## Zn3Be2O5 [P3]
ML-DFT-r2SCAN results
remark: without LO-TO splitting
maximum zone-center phonon frequency (no LO-TO splitting): 820 1/cm

## LaIrGa3 [I-4m2]
ML-DFT-r2SCAN results
Drude plasma energy ħΩ_p: 4.15 eV

## La8InGa7N8 [R-3m]
ML-r²SCAN+rVV10 results
G-modulus: 48.7 GPa

## copper(001)/strontium fluoride (111) (fluorite type) interface
ML-r²SCAN+rVV10 with HSE06 band edges results
Schottky barrier height for electrons: 3.39 eV

## K8TaNb7O24 [R3], K vacancy (V_K) diffusion, ion charge: 1, path: the easiest
ML-HSE06 on a learned potential's paths results
migration energy barrier: 1.14 eV

## Mn2PPd2S4 [P-31m]
ML-DFT-HSE06 results
estimated Eg: 0.00 eV

## kukharenkoite-(La) (Ba2La(CO3)3F), (100) surface plane
ML-DFT-r2SCAN results
VBM depth below vacuum: 5.82 eV

## Cs3P3Se2SO6 [P-1]
ML-DFT-r2SCAN results
high-frequency dielectric constant ε∞ (r2SCAN): 2.82